{"formula": "GaN", "sg": "F-43m", "case": "N migration by the vacancy mechanism, charge: -3, path: the easiest", "xc": "ML-r²SCAN on a learned potential's paths", "diffusion barrier [eV]": 2.93}
{"formula": "tetragonal Ca2Zn4GaSi3", "sg": "P-4m2, tetragonal", "case": "migration of the Ga interstitial, path: the easiest", "xc": "ML-r²SCAN on a learned potential's paths", "diffusion barrier [eV]": 0.30}
{"formula": "cubic HfNb2O7", "sg": "Pa-3, cubic", "case": "migration of the O interstitial, ion charge: 2, path: the easiest", "xc": "ML-HSE06 on a learned potential's paths", "diffusion barrier [eV]": 1.01}
{"formula": "In2GeTe", "sg": "I-42d", "case": "In migration by the interstitial mechanism, charge: 2, path: the easiest", "xc": "ML-r²SCAN+rVV10 on a learned potential's paths", "diffusion barrier [eV]": 0.50}
{"formula": "trigonal V5S6", "sg": "P-3m1, trigonal", "case": "S vacancy migration, path: the easiest", "xc": "ML-r²SCAN+rVV10 on a learned potential's paths", "diffusion barrier [eV]": 1.94}
{"formula": "AlN", "sg": "F-43m", "case": "Al migration by the vacancy mechanism, charge: 3, path: the easiest", "xc": "ML-r²SCAN on a learned potential's paths", "diffusion barrier [eV]": 2.34}
{"formula": "tetragonal MgSiP2", "sg": "I-42d, tetragonal", "case": "migration of the Mg interstitial, ion charge: 2, path: the easiest", "xc": "ML-r²SCAN on a learned potential's paths", "diffusion barrier [eV]": 0.31}
{"formula": "tetragonal CsIn2GaSb2Te2", "sg": "I-4m2, tetragonal", "case": "migration of the In interstitial, ion charge: 1, path: the easiest", "xc": "ML-HSE06 on a learned potential's paths", "diffusion barrier [eV]": 0.47}
{"formula": "rhombohedral P2O2S", "sg": "R-3m, rhombohedral", "case": "P vacancy migration, ion charge: 3, path: the easiest", "xc": "ML-HSE06 on a learned potential's paths", "diffusion barrier [eV]": 0.95}
{"formula": "ZrCr2", "sg": "Fd-3m", "case": "Cr migration by the vacancy mechanism, path: the easiest", "xc": "ML-r²SCAN on a learned potential's paths", "diffusion barrier [eV]": 1.03}
{"formula": "hexagonal Ca3HgTe4PtS2", "sg": "P63mc, hexagonal", "case": "migration of the Ca interstitial, ion charge: 2, path: the easiest", "xc": "ML-r²SCAN+rVV10 on a learned potential's paths", "diffusion barrier [eV]": 0.83}
{"formula": "tetragonal Dy2Y4Te3O6", "sg": "P42/ncm, tetragonal", "case": "migration of the Te interstitial, path: the easiest", "xc": "ML-r²SCAN+rVV10 on a learned potential's paths", "diffusion barrier [eV]": 0.42}
{"formula": "hexagonal Ba3Sr3As2Al4", "sg": "P-62m, hexagonal", "case": "Ba vacancy migration, ion charge: 2, path: the easiest", "xc": "ML-r²SCAN+rVV10 on a learned potential's paths", "diffusion barrier [eV]": 0.76}
{"formula": "AgInS2", "sg": "I41/amd", "case": "Ag migration by the interstitial mechanism, path: the easiest", "xc": "ML-r²SCAN on a learned potential's paths", "diffusion barrier [eV]": 0.05}
{"formula": "orthorhombic Ba2MgS3", "sg": "Pnma, orthorhombic", "case": "migration of the Mg interstitial, ion charge: 2, path: the easiest", "xc": "ML-HSE06 on a learned potential's paths", "diffusion barrier [eV]": 0.75}
{"formula": "TiSi2", "sg": "P6/mmm", "case": "Si migration by the interstitial mechanism, path: the easiest", "xc": "ML-r²SCAN on a learned potential's paths", "diffusion barrier [eV]": 0.33}